At the ML-HSE06+SOC level, the InGaAs (In fraction 0.8125)/In₀.₅₆₂₅Al₀.₄₃₇₅As₀.₄₃₇₅P₀.₅₆₂₅ heterojunction, strained to In₀.₆₂₅Al₀.₃₇₅As (001) (remark: this method failed a lab check) shows a conduction band step from the first layer to the second layer of 0.8 eV.
According to ML-HSE06+SOC, the In₀.₁₈₇₅Al₀.₀₆₂₅Ga₀.₇₅As/Al₀.₆₈₇₅Ga₀.₃₁₂₅As₀.₈₇₅P₀.₁₂₅ heterojunction, strained to AlAs (001) (remark: this method failed a lab check) has a conduction band step from the first layer to the second layer of 0.4 eV.
At the ML-HSE06+SOC level, the AlGaSb (Al fraction 0.125)/Cd₀.₅Mg₀.₅Se₀.₆₈₇₅Te₀.₃₁₂₅ heterojunction, strained to InP (001) (remark: this method failed a lab check) shows a conduction band step from the first layer to the second layer of -0.4 eV.
According to ML-HSE06+SOC, the SiGe (Ge fraction 0.6875)/SiGe (Ge fraction 0.28125) heterojunction, strained to Ge (001) (remark: this method failed a lab check) has a conduction band step from the first layer to the second layer of -0.4 eV.
According to ML-HSE06+SOC, the InGaAs (In fraction 0.9375)/Al₀.₅Ga₀.₅As₀.₅₆₂₅Sb₀.₄₃₇₅ heterojunction, strained to AlAs₀.₈₁₂₅P₀.₁₈₇₅ (001) (remark: this method failed a lab check) has a conduction band step from the first layer to the second layer of 0.9 eV.
According to ML-HSE06+SOC, GaAs0.75Sb0.25/GaAs on GaAs(110) (remark: this method failed a lab check) has a conduction band step from the first layer to the second layer of -0.1 eV.
At the ML-HSE06+SOC level, the MgS₀.₄₃₇₅Se₀.₄₃₇₅Te₀.₁₂₅/InAsP (P fraction 0.9375) heterojunction, strained to InP (110) (remark: this method failed a lab check) shows a conduction band step from the first layer to the second layer of -0.8 eV.
At the ML-HSE06+SOC level, the SiGe (Ge fraction 0.25)/Hg₀.₃₁₂₅Zn₀.₆₈₇₅S₀.₅Se₀.₅ heterojunction, strained to Si₀.₅Ge₀.₅ (001) (remark: this method failed a lab check) shows a conduction band step from the first layer to the second layer of -0.2 eV.
According to ML-HSE06+SOC, the InAs/In₀.₁₈₇₅Ga₀.₈₁₂₅As₀.₁₂₅Sb₀.₈₇₅ heterojunction, strained to InAs (001) (remark: this method failed a lab check) has a conduction band step from the first layer to the second layer of 0.7 eV.
At the ML-HSE06+SOC level, the In₀.₃₇₅Al₀.₃₇₅Ga₀.₂₅As₀.₈₁₂₅P₀.₁₈₇₅/AlAsSb (Sb fraction 0.3125) heterojunction, strained to InP (001) (remark: this method failed a lab check) shows a conduction band step from the first layer to the second layer of 0.3 eV.
At the ML-HSE06+SOC level, the HgZnSe (Hg fraction 0.5)/InAlP (In fraction 0.6875) heterojunction, strained to InP (001) (remark: this method failed a lab check) shows a conduction band step from the first layer to the second layer of 1.0 eV.
According to ML-HSE06+SOC, Al0.75Ga0.25Sb/In0.1875Al0.8125As0.1875Sb0.8125 on In0.625Al0.375Sb(001) (remark: this method failed a lab check) has a conduction band step from the first layer to the second layer of 0.0 eV.